Estimated by a model fitted to DFT

At the ML-predicted r2SCAN+rVV10 level, a ZnSnAs2 (110) (I-42d)/Sr3GeO (100) (Pnma) stack shows a work of separation of 1.29 J/m².